Learned estimates of DFT results for known or invented materials (not simulated directly):

formula  method  Wad (unrelaxed) [J/m²]
Cd (0001)–1L-HfSe2 interface  ML-r2SCAN+rVV10  0.5
monolayer MoSSe (Se side down) on Mo(111)  ML-r2SCAN+rVV10  1.6
Tl (10-10)–1L-PbI2 interface  ML-r2SCAN+rVV10  0.3
Pt (110)–1L-SnSe2 interface  ML-r2SCAN+rVV10  2.6
NiTe2–1L-ZrS3 interface  ML-r2SCAN+rVV10  0.3
NiTe2–1L-WS2 interface  ML-r2SCAN+rVV10  0.3
monolayer phosphorene on PtTe2  ML-r2SCAN+rVV10  0.3
Ca2N–1L-BiOCl interface  ML-r2SCAN+rVV10  2.1
NiAl (110)–1L-α-In2Se3 (octahedral In down) interface  ML-r2SCAN+rVV10  2.3
Ag (100)–1L-MoSi2N4 interface  ML-r2SCAN+rVV10  0.4
Co (0001)–1L-GeS interface  ML-r2SCAN+rVV10  2.5
VN (100)–1L-SnS2 interface  ML-r2SCAN+rVV10  0.9
Os (0001)–1L-ZrS3 interface  ML-r2SCAN+rVV10  2.8
ZrTe2–1L-MoSi2N4 interface  ML-r2SCAN+rVV10  0.3
TiC (100)–1L-α-In2Se3 (octahedral In down) interface  ML-r2SCAN+rVV10  0.6
ZrSiSe–1L-Sb2Te3 interface  ML-r2SCAN+rVV10  0.3
Ru (10-11)–1L-α-In2Se3 (tetrahedral In down) interface  ML-r2SCAN+rVV10  4.2
monolayer PbI2 on HfTe2  ML-r2SCAN+rVV10  0.2
monolayer MoTe2 on ZrSiTe  ML-r2SCAN+rVV10  0.3
Pd (110)–1L-GeS interface  ML-r2SCAN+rVV10  3.5
NiSi2 (110)–1L-GaTe interface  ML-r2SCAN+rVV10  0.3
Mo (111)–1L-PtS2 interface  ML-r2SCAN+rVV10  4.4
CoSi2 (111)–1L-BiOCl interface  ML-r2SCAN+rVV10  0.3
Sb (01-12)–1L-SnS2 interface  ML-r2SCAN+rVV10  0.3